glassy As18Ga10Se72 by an ML model of a learned potential -> mass density (ρ) 4.32 g/cm3
LaxBi1−xInO3 (x = 0.5)/Ba0.5Sr0.5Hf0.75Ti0.25O3 heterostructure grown on LaScO3(001) by an ML model of a dielectric-dependent hybrid + SOC (remark: this method failed a lab check) -> conduction band offset ΔEc (positive if lower in La0.5Bi0.5InO3) -0.33 eV
ThSn7O16 (space group P1, triclinic), (101) surface plane by ML-r2SCAN -> γ_surf 1.29 J/m^2
TiSeS (space group I41/acd, tetragonal), S_Ti defect by ML-HSE06 (remark: further charges may be stable) -> charge-state transition level (-1/0) referenced to the VBM 0.42 eV
crystalline AlNb on amorphous SiO2 by ML-r2SCAN (remark: a learned potential made the glass) -> work per unit area to separate the interface without relaxation 1.49 J/m^2
BaBiO3(111) [C2/m] on top of Ge(110) [Fd-3m], coincidence cell 2 by ML-r2SCAN+rVV10 with HSE06 band edges -> valence band offset ΔEv (positive if lower in Ge) -0.80 eV
Cu2Ni3Zn4 (space group P63/mcm) by ML-r2SCAN -> Drude plasma frequency calculated with r2SCAN 5.78 eV
SrTiO3/YGaxLu1−xO3 (x = 0.75) heterostructure grown on KTaO3(001) by an ML model of a dielectric-dependent hybrid + SOC (remark: this method failed a lab check) -> valence band offset ΔEv (positive if lower in YGa0.75Lu0.25O3) 0.25 eV
MgSnS2 (space group R-3m, rhombohedral) by ML-HSE06 -> predicted VBM–CBM gap 0.87 eV
BeGe(PMg4)2 (space group C2/m, monoclinic), (11-2) surface plane, from the bulk band edges by ML-HSE06 -> VBM depth below vacuum 3.99 eV
MgZn3Se4 (space group I-42m), neutral Mg vacancy, Mg-rich by ML-r2SCAN -> formation enthalpy 5.17 eV
Ba3In2O5Cl2 (space group I4/mmm, tetragonal), (001) surface plane by ML-r2SCAN+rVV10 -> VBM depth below vacuum 5.72 eV
PbHfO3/BiYO3 heterostructure grown on LaScO3(001) by an ML model of a dielectric-dependent hybrid + SOC (remark: this method failed a lab check) -> valence band offset ΔEv (positive if lower in BiYO3) -0.30 eV
InGeSiP (space group Pmc21, orthorhombic), Sc_i defect, in the growth limit that most favours this defect by ML-r2SCAN+rVV10 with HSE06 band edges (remark: further charges may be stable) -> formation energy (EF = Eg/2) 3.36 eV
C20H18N4NiO6 (space group P-1, triclinic), (1-21) surface plane by ML-r2SCAN+rVV10 -> γ_surf 0.20 J/m^2
Zr3H6C3S4O (space group Ccce) by ML-r2SCAN+rVV10 -> E_form -0.98 eV atom⁻¹